Output of a DFT surrogate for known or invented materials (not first-principles results).

| compound | space group | method | predicted direct band gap [eV] |
|---|---|---|---|
| cubic Ba3Bi4I12Sr9 | Pm-3n | ML-r2SCAN+rVV10 | 1.49 |
| trigonal Cl3F3Rb2Zr | P-3 | ML-HSE06 | 5.96 |
| rhombohedral Bi3O6Tl | R-3 | ML-r2SCAN | 2.25 |
| triclinic Bi2Ca2Cl2O6Se | P1 | ML-HSE06 | 4.37 |
| monoclinic InRbSe4Y2 | P2/m | ML-r2SCAN+rVV10 | 1.44 |
| Cs4BiO6 | R-3c | ML-HSE06 | 1.79 |
| orthorhombic Ag2BiInLa2Se7 | Pnma | ML-r2SCAN | 1.22 |
| monoclinic Co2F7La | P2_1 | ML-r2SCAN+U | 3.94 |
| triclinic CrN4Zn3 | P1 | ML-r2SCAN | 1.24 |
| orthorhombic CsF5Rb4 | Immm | ML-r2SCAN+rVV10 | 6.25 |
| tetragonal CaO8SrZn6 | P4_2/mnm | ML-r2SCAN | 1.61 |
| Na3Sr(CO3)(NbO4) | P21 | ML-HSE06 | 5.44 |
| monoclinic Ca2NaO6Re | P2_1/c | ML-r2SCANh | 3.54 |
| orthorhombic Ag2F8HfMn | Pmmm | ML-HSE06 | 3.99 |
| MgMo8Pd7F47 | C2/m | ML-HSE06 | 1.29 |
| triclinic AsB2O12SbSc2Sr | P-1 | ML-HSE06 | 5.61 |